At the ML-r²SCAN level, Y3In2Rh [No. 65] shows a plasma frequency of 3.4 eV.
According to ML-r²SCAN, Mn5Ir [No. 189] has a plasma frequency of 3.2 eV.
At the ML-r²SCAN level, Ti8GeP7Ir8 [P-3m1] shows a plasma frequency of 2.4 eV.
According to ML-r²SCAN, Cr4Ga2SN [No. 164] has a plasma frequency of 2.0 eV.
According to ML-r²SCAN, ScPt2SnSi [No. 129] has a plasma frequency of 4.5 eV.
At the ML-r²SCAN level, Mg2CoGa3 [No. 194] shows a plasma frequency of 3.8 eV.
At the ML-r²SCAN level, NdTiAl [No. 129] shows a plasma frequency of 2.4 eV.
According to ML-r²SCAN, La4IrAg3 [No. 123] has a plasma frequency of 4.2 eV.
According to ML-r²SCAN, SrAgNiGe2 [No. 119] has a plasma frequency of 5.0 eV.
At the ML-r²SCAN level, Na2Mg2Be2Cr4N7 [No. 174] shows a plasma frequency of 1.6 eV.
According to ML-r²SCAN, Ca5Co2CuTi2 [P4/mbm] has a plasma frequency of 1.8 eV.
At the ML-r²SCAN level, Th2Ta6Fe18C5 [No. 65] shows a plasma frequency of 1.9 eV.
At the ML-r²SCAN level, Ca3Ni2Rh2Sb4 [P-3m1] shows a plasma frequency of 3.9 eV.
At the ML-r²SCAN level, Ca2Au [No. 12] shows a plasma frequency of 3.6 eV.
According to ML-r²SCAN, ZrAgZn [No. 129] has a plasma frequency of 4.5 eV.
At the ML-r²SCAN level, Y21Ga6CoSi8 [No. 25] shows a plasma frequency of 1.3 eV.
At the ML-r²SCAN level, Y2Mg5CrCuPd [No. 25] shows a plasma frequency of 3.2 eV.
At the ML-r²SCAN level, Zr4RuGa [I422] shows a plasma frequency of 2.9 eV.
At the ML-r2SCAN+rVV10 level, BaSrCuSe3 [Pmm2] shows a plasma frequency of 1.8 eV.
At the ML-r²SCAN level, SnTaO3 [No. 227] shows a plasma frequency of 3.2 eV.
At the ML-r²SCAN level, SrMgZn [No. 189] shows a plasma frequency of 4.1 eV.
According to ML-r²SCAN, Sc5RuGa4 [No. 123] has a plasma frequency of 3.4 eV.
According to ML-r²SCAN, Zr3Pb [No. 82] has a plasma frequency of 1.5 eV.
According to ML-r²SCAN, La3Ni4Ga7 [C2/m] has a plasma frequency of 3.0 eV.